Properties predicted by machine learning for known or invented materials (not simulated directly).

ML-r2SCAN+rVV10 run on La₂OTe₂ [C2/m] finished: mean electron effective mass = 0.58 m_e
an ML model of a learned potential run on amorphous As8Se66Te26 finished: density = 4.66 g/cm³
ML-r2SCAN+rVV10 run on a-ZrTeSeS (atomic ratio Zr:Te:Se:S = 31:18:18:33) (remark: a learned potential made the glass) finished: density = 4.80 g/cm³
ML-HSE06 run on KCaGd₂ScZrO₈ [P4̄2₁m] finished: predicted band gap = 4.96 eV
an ML model of a learned potential run on a-GaGeSiSe (atomic ratio Ga:Ge:Si:Se = 15:30:5:50) finished: density = 4.56 g/cm³
ML-r2SCAN run on Tm3HgRu4O14 [R-3m], neutral O vacancy, O-rich finished: formation energy = 2.49 eV
ML-r2SCAN, quasi-harmonic to first order run on Co₃CB₈ [P3̄] finished: mean linear thermal expansion at 300 K by r2SCAN = 6.6 10⁻⁶/K
ML-PBEsol run on Ni₄GaGe₃ [Pmc2₁] finished: phonon-limited resistivity at 300 K = 13.0 μΩ cm